Wherever a method is named below, the value is a machine-learned estimate of what it would give, not a calculation or measurement. Some random noise has been added.

The segregation energy per dopant atom obtained with ML-estimated r2SCAN for an interface between LaB6 (relaxed from COD 2104747) and Si(001) containing Ge on a host lattice site (remark: an idealized interface) is -0.2 eV.
For C on the O sublattice and the Hf interstitial on neighbouring sites in ZrO2 (P21/c), we find the ML-estimated HSE06 binding energy (drop in energy from two distant neutral defects to one neutral pair) to be about 5.4 eV.
Method: ML-estimated HSE06; property: defect-pair binding energy (all species neutral, positive for attraction); structure: Co occupying one Si site and vanadium occupying one Si site on neighbouring sites in SiGe, ordered as zinc blende (the real alloy is random); value: 1.0 eV.
The entry for a single Al interstitial and one Fe atom in an interstitial position on neighbouring sites in β-Si3N4 (remark: all defects neutral) records the ML-estimated HSE06 binding energy as 1.48 eV.
